At the ML-r²SCAN level, MnScGaS4 (Pnma) shows an effective mass (holes) of 1.78 m_e.